Surrogate-model predictions

ML-predicted HSE06 gives the F_Si-V_C complex in 4H-SiC (remark: shallow levels aren't counted) a transition level below conduction band (+1/0) of 1.5 eV.

ML-predicted r2SCAN gives In on the Ti site paired with a Ti vacancy in TiC (rock-salt) a migration barrier of 5.34 eV.